Estimated by a model fitted to DFT

PtCoO$_{2}$(01$\bar{1}$2) (delafossite type)–Ba(110) interface by ML-estimated r2SCAN+rVV10 (remark: this method has passed no lab check, and failed one on pairs that react) => work of interfacial separation per unit area 2.3 J/m^2
cubic CoSi$_{2}$(110) grown on cubic TiRu(110) by ML-estimated r2SCAN+rVV10 => interface separation energy 4.5 J/m^2
Pm-3m ScPd3(111) on I-42d SiO2(101) by ML-estimated r2SCAN+rVV10 (remark: this method failed a lab check: work of separation) => interface separation energy 2.3 J/m^2
Fm-3m TiN(100) on I4/m Ga2Te5(121) by ML-estimated r2SCAN+rVV10 (remark: this method failed a lab check: work of separation) => interface separation energy 0.9 J/m^2